Estimates from a network trained on simulations for real and hypothetical materials (not first-principles results)

ML-TASK run on SrCdO2 in P3121 finished: estimated band gap = 2.91 eV
ML-r2SCAN+rVV10 run on K3CaGd2CuTe6 in P21, no. 4 finished: estimated band gap = 1.22 eV
ML-r2SCAN run on Nb5Zn15Ni6Pd4 in P4/mmm, no. 123 finished: estimated band gap = 0.00 eV
ML-r2SCAN+rVV10 run on PbF3 in P-1, no. 2 finished: estimated band gap = 2.67 eV
ML-r2SCAN+U run on NaMnAlO4 in Pmmn, no. 59 finished: estimated band gap = 2.61 eV
ML-r2SCAN run on Y3Pt5Al in Imma finished: estimated band gap = 0.00 eV
ML-r2SCAN run on NiRh2Zn4 in I4/mmm, no. 139 finished: estimated band gap = 0.00 eV
ML-r2SCAN run on Ti2Mo8Mn5 in Cmmm, no. 65 finished: estimated band gap = 0.00 eV
ML-r2SCAN+rVV10 run on Cd4ZnBe3S8 in C2, no. 5 finished: estimated band gap = 2.73 eV
ML-r2SCAN run on Nb11WB12 in Imm2 finished: estimated band gap = 0.00 eV
ML-r2SCAN run on Ho2FeZn8 in P4/mmm, no. 123 (remark: 4f levels left out) finished: estimated band gap = 0.00 eV
ML-r2SCAN+rVV10 run on YReO4(CO3) in Pca21, no. 29 finished: estimated band gap = 3.73 eV
ML-r2SCAN run on V3AgAl2 in C2/c, no. 15 finished: estimated band gap = 0.00 eV
ML-r2SCAN run on Cu2RuSe5 in C2/c, no. 15 finished: estimated band gap = 0.00 eV
ML-r2SCAN+rVV10 run on C12H16AgBrN4O6 in P-421c, no. 114 finished: estimated band gap = 3.48 eV
ML-r2SCAN+rVV10 run on C9H25NORuSi2 in P-1, no. 2 finished: estimated band gap = 3.51 eV